crystal & space group & functional & estimated band-gap energy [eV] \\
\hline
CuTeS & Pmn2$_1$, #31 & ML-HSE06 & 0.00 \\
Pa$_7$As$_{15}$AuS$_{46}$ & Cmmm, #65 & ML-HSE06 & 0.25 \\
HfFe$_2$As$_6$Rh$_6$ & Aea2, #41 & ML-HSE06 & 0.00 \\
NpTe$_3$ & Cmcm, #63 & ML-HSE06 & 0.00 \\
Ca$_2$Mn$_9$GeW$_4$O$_{25}$ & P$\bar{1}$, #2 & ML-HSE06 & 2.62 \\
sodium tetrahydrogallate (NaGaH$_4$) & I4$_1$/a, #88 & ML-HSE06 & 5.59 \\
K$_2$GaCsBr$_4$ & P2/m, #10 & ML-HSE06 & 4.27 \\
InSb2Te2Au3 & C2/c & ML-HSE06 & 0.00 \\